Estimated by a model fitted to DFT

With surrogate r2SCAN+rVV10, we obtain for Pm-3m HoMg(110) on P2/c Lu2WO6(001) (remark: this method failed a lab check: work of separation) a work of separation (WoS) of 2.79 J m⁻².
Calculations on CuAlS2(110) covered by Pt3Te4(0001) with surrogate r2SCAN+rVV10 (remark: this method failed a lab check: work of separation) yield a work of separation (WoS) of 0.31 J m⁻².